Surrogate-model predictions

{"compound": "monoclinic gallium oxide", "system": "substitutional bromine on the oxygen site neighboring beryllium at an interstitial site", "method": "ML-estimated HSE06", "remark": "shallow levels aren't counted", "(3+/+) level relative to the valence band maximum [eV]": 3.62}
{"compound": "aluminum nitride", "system": "substitutional tin on the aluminum site neighboring substitutional zinc on the aluminum site", "method": "ML-estimated HSE06", "remark": "shallow levels aren't counted", "(+/0) level relative to the valence band maximum [eV]": 0.41}
{"compound": "low quartz (silica)", "system": "substitutional silver on the silicon site neighboring carbon at an interstitial site", "method": "estimated HSE06", "remark": "shallow levels aren't counted", "(0/-) level relative to the valence band maximum [eV]": 3.07}
{"compound": "rhombohedral lanthanum aluminate", "system": "substitutional fluorine on the oxygen site neighboring manganese at an interstitial site", "method": "ML-HSE06", "remark": "shallow levels aren't counted", "(2+/+) level relative to the valence band maximum [eV]": 3.42}
{"compound": "cubic yttrium oxide", "system": "substitutional selenium on the oxygen site neighboring hydrogen at an interstitial site", "method": "estimated HSE06", "remark": "shallow levels aren't counted", "(+/-) level relative to the valence band maximum [eV]": 3.54}
{"compound": "silicon", "system": "substitutional sulfur atom neighboring vanadium at an interstitial site", "method": "ML-predicted HSE06", "remark": "shallow levels aren't counted", "(2+/+) level relative to the valence band maximum [eV]": 0.04}
{"compound": "hafnium silicate", "space_group": "I4_1/amd, tetragonal", "system": "substitutional tantalum on the silicon site neighboring hydrogen at an interstitial site", "method": "surrogate HSE06", "remark": "shallow levels aren't counted", "(0/-) level relative to the valence band maximum [eV]": 6.05}
{"compound": "alpha-Al2O3", "space_group": "R-3c", "system": "As on Al's site next to a vacancy of O", "method": "estimated HSE06", "remark": "shallow levels aren't counted", "(+/0) level relative to the valence band maximum [eV]": 4.18}
{"compound": "4H-silicon carbide", "system": "substitutional sulfur on the silicon site neighboring substitutional vanadium on the carbon site", "method": "ML-HSE06", "remark": "shallow levels aren't counted", "(3+/2+) level relative to the valence band maximum [eV]": 0.59}
{"compound": "zinc oxide", "system": "substitutional iron on the zinc site neighboring substitutional sodium on the zinc site", "method": "ML-estimated HSE06", "remark": "shallow levels aren't counted", "(+/0) level relative to the valence band maximum [eV]": 0.57}
{"compound": "gallium phosphide", "system": "substitutional fluorine on the phosphorus site neighboring substitutional zirconium on the gallium site", "method": "surrogate HSE06", "remark": "shallow levels aren't counted", "(2+/+) level relative to the valence band maximum [eV]": 0.5}
{"compound": "HfZrO4", "space_group": "Pc", "system": "Al on Hf's site next to P on Zr's site, an ordered alloy", "method": "ML-predicted HSE06", "remark": "shallow levels aren't counted", "(2+/+) level relative to the valence band maximum [eV]": 0.59}
{"compound": "zinc-blende InP", "space_group": "F-43m", "system": "Ca on In's site next to interstitial P", "method": "ML-estimated HSE06", "remark": "shallow levels aren't counted", "(2+/0) level relative to the valence band maximum [eV]": 0.61}
{"compound": "zinc selenide", "system": "substitutional chlorine on the selenium site neighboring substitutional gallium on the zinc site", "method": "ML-predicted HSE06", "remark": "shallow levels aren't counted", "(2+/0) level relative to the valence band maximum [eV]": 1.76}
{"compound": "argutite (germanium dioxide)", "system": "substitutional silver on the germanium site neighboring substitutional boron on the germanium site", "method": "ML-predicted HSE06", "remark": "shallow levels aren't counted", "(-/2-) level relative to the valence band maximum [eV]": 1.41}
{"compound": "monoclinic ZrO2", "space_group": "P21/c", "system": "Cl on O's site next to Te on O's site", "method": "ML-HSE06", "remark": "shallow levels aren't counted", "(3+/+) level relative to the valence band maximum [eV]": 1.83}
{"compound": "bixbyite indium oxide", "system": "substitutional yttrium on the indium site neighboring carbon at an interstitial site", "method": "estimated HSE06", "remark": "shallow levels aren't counted", "(2+/+) level relative to the valence band maximum [eV]": 2.37}
{"compound": "cubic Sc2O3", "space_group": "Ia-3", "system": "C on O's site next to a vacancy of O", "method": "ML-estimated HSE06", "remark": "shallow levels aren't counted", "(4+/3+) level relative to the valence band maximum [eV]": 2.52}
{"compound": "HfO2", "space_group": "Pca21", "system": "Zr on Hf's site next to interstitial Ni", "method": "ML-predicted HSE06", "remark": "shallow levels aren't counted", "(-/2-) level relative to the valence band maximum [eV]": 5.36}
{"compound": "tetragonal rutile tin dioxide", "system": "substitutional fluorine on the oxygen site neighboring substitutional magnesium on the tin site", "method": "surrogate HSE06", "remark": "shallow levels aren't counted", "(+/0) level relative to the valence band maximum [eV]": 0.63}
{"compound": "h-boron nitride", "system": "substitutional lithium on the boron site neighboring substitutional tantalum on the boron site", "method": "estimated HSE06", "remark": "shallow levels aren't counted", "(0/-) level relative to the valence band maximum [eV]": 3.78}
{"compound": "CuAu-I ordered In0.5Ga0.5As", "system": "substitutional strontium on the gallium site neighboring fluorine at an interstitial site, ordered alloy phase", "method": "estimated HSE06", "remark": "shallow levels aren't counted", "(-/2-) level relative to the valence band maximum [eV]": 0.41}
{"compound": "2H-MoS2", "space_group": "P63/mmc", "system": "F on S's site next to Na on Mo's site", "method": "ML-predicted HSE06", "remark": "shallow levels aren't counted", "(0/-) level relative to the valence band maximum [eV]": 0.36}
{"compound": "carbon", "space_group": "Fd-3m, cubic", "system": "substitutional nitrogen atom neighboring manganese at an interstitial site", "method": "estimated HSE06", "remark": "shallow levels aren't counted", "(+/0) level relative to the valence band maximum [eV]": 3.23}